A fitted model's guesses for possibly hypothetical materials (not simulated directly):

[ML-r2SCAN+rVV10] glassy B2O3-Al2O3-P2O5 (30 mol% Al2O3 and 14 mol% P2O5, balance B2O3) (remark: a learned potential made the glass): mass per unit volume = 2.18 g/cm3